# ML estimates for materials that may not exist (not calculations)

formula; symmetry; theory; remark; result
Al2MgSr2N4; P21/m; ML-r2SCAN meta-GGA; -; enthalpy of formation -1.20 eV per atom
single-layer ZrS2 supported on ZrTe2; -; ML-r2SCAN+rVV10 with HSE06 band edges; this method failed a lab check; electron barrier height 0.27 eV